ML-HSE06 gives Ni$_{2}$Nb$_{2}$O$_{7}$ (nickel niobium oxide) in P2$_{1}$, monoclinic an electronic part of the relative permittivity (ε$_{el}$) of 5.00.
ML-r²SCAN gives K$_{3}$TaNb$_{2}$Sc$_{6}$O$_{18}$ in Pc, monoclinic an electronic contribution to the dielectric constant from r2SCAN of 4.20.